Estimates, from a fitted model

# ML-estimated band-gap energy [electron volts]; ML-estimated atomic volume [Å³]; ML-estimated room-temperature thermal conductivity [W m⁻¹ K⁻¹]; ML-estimated bulk modulus K [GPa]; ML-estimated formation enthalpy [eV per atom]
Ho4S3Br6: 3.89 29.9 1.51 25 -2.25
La1.2Ce1.8AsS5Br2: 2.28 25.6 0.81 47 -1.92
Rb3Tl2Br9: 2.08 36.0 0.400 13 -1.22
InAg(TeO4)2: 2.54 13.14 3.89 120 -1.18
Ba9In8S12Se6: 2.27 28.3 0.87 40 -1.60
SnSe1.9Te0.1: 1.09 26.3 3.34 33 -0.40
Cd2MgP2: 1.32 20.9 2.32 64 -0.43
Be3P2: 1.56 12.79 19.6 100 -0.49
CaEr2Te4: 1.50 33.0 1.31 42 -1.62
Sr3Sn(SbSe4)2: 0.92 28.2 0.450 39 -1.13
Hg7.5P3.92As0.08Br6: 1.95 26.5 0.59 28 -0.38
H8C5O2: 5.67 8.55 3.53 10 -0.30
ZrTi2S6: 0.90 20.3 4.32 43 -1.53
Eu2TeS0.6O5.4: 2.23 14.46 2.74 90 -2.51
EuLaLiS3: 1.94 23.3 1.58 52 -2.25
Sr7Se2Cl6O8: 4.58 20.2 1.28 42 -2.62
NdN3W: 1.28 12.69 5.8 180 -1.08
CuHgBrO: 2.09 20.6 1.09 39 -0.55
In0.09Ga0.9As0.91P0.1: 1.41 22.9 7.6 73 -0.41
Ca2AlTaO6: 4.97 11.08 3.68 180 -3.44
AgYGeS4: 2.61 22.1 1.00 50 -1.10
MgPbO3: 2.64 12.03 6.4 140 -1.82
Cu2ScSbO6: 2.51 11.23 4.66 140 -1.91
Cu2GeSe2.44S0.56: 1.08 21.0 1.22 69 -0.30
CuTbS0.8Se1.2: 1.84 21.2 1.18 69 -1.49
Ga0.1In0.9As0.76Sb0.24 (F-43m, No. 216): 0.31 28.8 5.1 59 -0.24
LiTmO2: 6.18 12.42 5.2 110 -3.28
Cs0.3Na0.7GaGe3Se8: 2.29 27.4 0.64 25 -0.58
SrBiCuSe3: 0.98 25.6 0.58 43 -0.94
BaTa0.9Nb0.1NO2 (Pnma, No. 62): 1.91 14.15 2.82 160 -2.60
Cs2AgBiBr3.46I2.54: 2.13 39.1 0.306 21 -1.14
Cd2SiS4: 3.09 22.5 1.60 47 -0.82